Note: every value here is a machine-learned estimate of the named method's result; none was calculated or measured. Some random noise has been added.

ML-predicted HSE06 neutral complex binding energy for Cr at an interstitial site in the first coordination shell of the Li_Si substitutional defect in SiGe (F-43m): 2.01 eV.
The binding energy (drop in energy from two distant neutral defects to one neutral pair) for a defect pair in SiGe, ordered as zinc blende (the real alloy is random) with the S_i defect next to F on the Si sublattice, according to ML-predicted HSE06, is 3.32 eV.
Going by ML-predicted HSE06, the neutral binding energy (referenced to the two isolated neutral defects, positive if pairing is favoured) for the nearest-neighbour configuration of Hf at an interstitial site and Sn occupying one Si site in SiGe, ordered as zinc blende (the real alloy is random) should be about 0.2 eV.
In ML-predicted HSE06, the neutral-state binding energy associated with interstitial vanadium next to an interstitial Ag atom in SiGe, ordered as zinc blende (the real alloy is random) is 0.8 eV.
